Estimates from a network trained on simulations for materials that may not exist

Within ML-DFT (r2SCAN), FrCuPaSe4 in P21/m is found to have a states at the Fermi level of 0.154 per eV per atom.